{"formula": "Sr₂Np₃BiW₂O₁₈", "sg": "Cc, monoclinic", "xc": "ML-r2SCAN+U", "ΔHf [eV atom⁻¹]": -2.73}
{"formula": "β-Ga₂O₃/β-Ga₁.₇₅Al₀.₂₅O₃ heterojunction, (2̄01) orientation, at the in-plane lattice constant of β-Ga₂O₃", "xc": "an ML model of a dielectric-dependent hybrid with spin–orbit coupling", "remark": "this method failed a lab check", "conduction band offset (β-Al₀.₂₅Ga₁.₇₅O₃ relative to β-Ga₂O₃) [eV]": 0.17}
{"formula": "SrSn₀.₇₅Zr₀.₂₅O₃/sodium antimonate heterojunction, (001) orientation, at the in-plane lattice constant of KTa₀.₅Nb₀.₅O₃", "xc": "an ML model of a dielectric-dependent hybrid with spin–orbit coupling", "remark": "this method failed a lab check", "conduction band offset (NaSbO₃ relative to SrZr₀.₂₅Sn₀.₇₅O₃) [eV]": -2.76}
{"formula": "PtBAl4", "sg": "P2/m", "xc": "ML-r2SCAN", "bulk modulus B [GPa]": 131}
{"formula": "Nd3AlC3", "sg": "Pmma", "case": "(201) surface", "xc": "ML-r2SCAN+D4", "surface energy σ [J m⁻²]": 1.15}
{"formula": "TiGe₄Si₃", "sg": "P4/mmm, tetragonal", "xc": "ML-r2SCAN", "bulk modulus B [GPa]": 88}
{"formula": "Ti", "sg": "P6₃/mmc, hexagonal", "case": "isolated Al solute atom", "xc": "ML-r2SCAN", "heat of solution ΔH_sol from the pure element [eV]": -1.01}
{"formula": "Sc₁₁Ag₃SbTe₁₂", "sg": "P2/m, monoclinic", "case": "(0 0 1) slab", "xc": "ML-r2SCAN", "surface energy σ [J m⁻²]": 0.38}
{"formula": "CsFe(CN)₃", "sg": "Fm3̄m, cubic", "case": "at 300 K", "xc": "ML-r2SCAN", "lattice thermal conductivity κ_pure of isotopically pure material [W/m·K]": 2.84}
{"formula": "HfTiZnGa4Pt", "sg": "R-3", "xc": "ML-r2SCAN", "shear modulus G [GPa]": 58}
{"formula": "In₂FeAl₂O₆N", "sg": "P6₃mc, hexagonal", "case": "temperature: 300", "xc": "ML-r2SCAN", "lattice contribution to the thermal conductivity at 300 K (directional average, single isotope per element, r2SCAN + BTE) [W/m·K]": 23.9}
{"formula": "TaFeTe₄ in bilayer form", "xc": "ML-r2SCAN+rVV10", "remark": "this method failed a lab check", "work of adhesion (Wad) [J m⁻²]": 0.360}
{"formula": "K₅InSe₄", "sg": "P2₁/c, monoclinic", "case": "(0 0 1) slab", "xc": "ML-r2SCAN+rVV10", "ionization potential [eV]": 3.73}
{"formula": "Cs₃IO₅", "sg": "P4/nmm, tetragonal", "xc": "ML-r2SCAN", "bulk modulus B [GPa]": 28.9}
{"formula": "cadmium selenide/InAs₀.₁₂₅P₀.₅Sb₀.₃₇₅ heterojunction, (001) orientation, at the in-plane lattice constant of GaSb", "xc": "ML-HSE06 with spin–orbit coupling", "remark": "this method failed a lab check", "valence band offset (CdSe relative to InAs₀.₁₂₅P₀.₅Sb₀.₃₇₅) [eV]": -1.00}
{"formula": "Y0.5Bi0.5ScO3/KTa0.5Nb0.5O3 on NaTaO3(001)", "xc": "an ML model of a dielectric-dependent hybrid with spin–orbit coupling", "remark": "this method failed a lab check", "conduction band offset (KTa₀.₅Nb₀.₅O₃ relative to Y₀.₅Bi₀.₅ScO₃) [eV]": -1.93}
{"formula": "amorphous SbSeS (atomic ratio Sb:Se:S = 14:20:66)", "xc": "ML-r2SCAN+D3", "remark": "a learned potential made the glass", "energy of formation (E_form) [eV atom⁻¹]": 0.01}
{"formula": "amorphous Hf₂₁.₇Al₁₁.₈Sc₂.₁O₆₄.₃", "xc": "ML-r2SCAN", "remark": "a learned potential made the glass", "static relative permittivity": 16.0}
{"formula": "a-Al₂O₃–largely disordered lutetium monosilicide interface", "xc": "ML-r2SCAN", "remark": "a learned potential made the glass; this method failed a lab check", "effective workfunction Φ_eff [eV]": 3.46}
{"formula": "SrCaZnP₂", "sg": "Cmc2₁, orthorhombic", "case": "Hᵢ center", "xc": "an ML model of the study of a defect (r2SCAN+rVV10, against HSE06's band edges)", "remark": "further charges may be stable", "formation energy of the defect with the Fermi level at mid-gap, under growth conditions that favour it [eV]": 1.17}
{"formula": "amorphous Si69Al17C14 oxynitride with 32% N", "xc": "ML-r2SCAN+rVV10", "remark": "a learned potential made the glass", "Young's modulus [GPa]": 121}
{"formula": "V₁₅OsB₁₆", "sg": "Pm, monoclinic", "xc": "ML-r2SCAN", "ΔHf [eV atom⁻¹]": -0.87}
{"formula": "NiMg₂N₂", "sg": "P3̄m1, trigonal", "case": "(011̄1) slab", "xc": "ML-r2SCAN", "ionization potential [eV]": 3.42}
{"formula": "CuAl2 on AlN(10-10)", "xc": "ML-r2SCAN", "interfacial energy γ [J m⁻²]": 1.70}
{"formula": "In₂₇AsP₂₆", "sg": "F4̄3m, cubic", "case": "(1 1 0) slab", "xc": "ML-r2SCAN", "ionization potential [eV]": 5.42}
{"formula": "Ra₃CrTi₂O₉", "sg": "C2/m, monoclinic", "xc": "ML-r2SCAN+U", "effective mass (holes) [m_0]": 3.4}
{"formula": "monolayer PdSe2 on Ti2CCl2", "xc": "ML-r2SCAN+rVV10 with HSE06 band edges", "remark": "this method failed a lab check", "φBn [eV]": 1.02}
{"formula": "CsKMnAs₂O₆", "sg": "P2₁, monoclinic", "xc": "ML-r2SCAN+U", "shear modulus G [GPa]": 12.7}
{"formula": "tungsten(100) [Im3̄m] on an Al₆Ge₅(101̄1) [R3̄c] substrate", "xc": "ML-r2SCAN+rVV10 with HSE06 band edges", "remark": "this method failed a lab check", "φBn [eV]": 0.59}
{"formula": "KBa₅Li₂Sb₃As₃", "sg": "P3m1, trigonal", "case": "(112̄0) slab", "xc": "ML-r2SCAN+rVV10", "surface energy σ [J m⁻²]": 0.62}
{"formula": "titanium ditelluride–bismuth selenide monolayer interface", "xc": "ML-r2SCAN+rVV10", "unrelaxed work of separation W_sep [J m⁻²]": 0.25}
{"formula": "VNi₃Ir", "sg": "Cm, monoclinic", "xc": "ML-PBEsol", "ΔHf [eV atom⁻¹]": -0.23}